Machine-learning estimates for real and hypothetical materials (not first-principles results):

Q: What does ML-HSE06 give for IrLa2K2O7 (10-11) (#167) (from the bulk band edges)?
A: The ionisation energy is 5.18 eV.